Surrogate-model predictions

Calculations on a cubic tantalum nitride (100)/cubic silicon(110) stack with ML-r2SCAN+rVV10 (remark: this method failed a lab check: work of separation) yield an ideal work of separation (W_sep) of 2.2 J/m². With ML-r2SCAN+rVV10, we obtain for P63/mmc Nb2AlC(0001) on P-6m2 WC(10-11) an ideal work of separation (W_sep) of 5.5 J/m². With ML-r2SCAN+rVV10, we obtain for a cubic yttrium sesquicarbide (110)/orthorhombic lanthanum yttrium oxide (100) stack (remark: this method failed a lab check: work of separation) an ideal work of separation (W_sep) of 1.8 J/m². Calculations on a cubic lanthanum monoselenide (100)/hexagonal ThIr₅(101̄0) stack with ML-r2SCAN+rVV10 yield an ideal work of separation (W_sep) of 2.8 J/m². With ML-r2SCAN+rVV10, we obtain for an orthorhombic Cu₃Al(021)/rhombohedral NaRhO₂(0001) stack (remark: this method failed a lab check: work of separation) an ideal work of separation (W_sep) of 0.9 J/m². Calculations on a hexagonal molybdenum phosphide (0001)/orthorhombic barium titanate (100) stack with ML-r2SCAN+rVV10 (remark: this method failed a lab check: work of separation) yield an ideal work of separation (W_sep) of 3.2 J/m². Calculations on an orthorhombic Fe₃Al₂Si₄(001)/orthorhombic calcium bromide (100) stack with ML-r2SCAN+rVV10 (remark: this method failed a lab check: work of separation) yield an ideal work of separation (W_sep) of 0.5 J/m². Calculations on a hexagonal V₂GaC(0001)/tetragonal Zr₂Ni(211) stack with ML-r2SCAN+rVV10 yield an ideal work of separation (W_sep) of 4.2 J/m². Calculations on a monoclinic cobalt monogermanide (110)/trigonal lanthanum oxysulfide (0001) stack with ML-r2SCAN+rVV10 (remark: this method failed a lab check: work of separation) yield an ideal work of separation (W_sep) of 1 J/m². With ML-r2SCAN+rVV10, we obtain for a film of strontium(001) on tungsten carbide-type molybdenum monocarbide (101̄1) (remark: this method has passed no lab check, and failed one on pairs that react) a separation work of 1.8 J/m². Calculations on an orthorhombic molybdenum diphosphide (021)/hexagonal Ru₂B₃(101̄2) stack with ML-r2SCAN+rVV10 yield an ideal work of separation (W_sep) of 2.9 J/m². With ML-r2SCAN+rVV10, we obtain for an orthorhombic zirconium monogermanide (110)/tetragonal Pd₄Se(110) stack an ideal work of separation (W_sep) of 3.6 J/m². With ML-r2SCAN+rVV10, we obtain for a tetragonal iron platinum (001)/tetragonal potassium tetrachloroplatinate (111) stack (remark: this method failed a lab check: work of separation) an ideal work of separation (W_sep) of 1.5 J/m². With ML-r2SCAN+rVV10, we obtain for a cubic copper(111)/cubic MgAu(110) stack an ideal work of separation (W_sep) of 2.5 J/m². With ML-r2SCAN+rVV10, we obtain for a hexagonal Ta₂GaC(0001)/hexagonal titanium diboride (0001) stack an ideal work of separation (W_sep) of 7.8 J/m². With ML-r2SCAN+rVV10, we obtain for Pbam Ru5Si3(110) on Fm-3m Pt(100) an ideal work of separation (W_sep) of 4.9 J/m².